crystal & method & remark & Φ$_{Bn}$ [eV] \\
\hline
TaCr2 on InAlP2(001) & ML-r2SCAN with HSE06 band edges & this method failed a lab check & 1.06 \\
Cr3Ge on Cd2SeTe(001) & ML-r2SCAN with HSE06 band edges & this method failed a lab check & 0.08 \\
ErAu on AlGaN2(0001) & ML-r2SCAN with HSE06 band edges & this method failed a lab check; 4f levels left out & 1.66 \\
CrB$_2$/InGaP$_2$(001) Schottky contact & ML-r2SCAN with HSE06 band edges & this method failed a lab check & 0.77 \\
BeCu on AlGaN2(000-1) & ML-r2SCAN with HSE06 band edges & this method failed a lab check & 2.03 \\
Au$_3$Zn/Si(001) Schottky contact, with Er segregated at the interface & ML-r2SCAN with HSE06 band edges & this method failed a lab check; 4f levels left out & 0.41 \\
HfRh on InP(110) & ML-r2SCAN with HSE06 band edges & this method failed a lab check & 0.25 \\
TaPt$_2$/Si(110) Schottky contact & ML-r2SCAN with HSE06 band edges & this method failed a lab check & 0.65 \\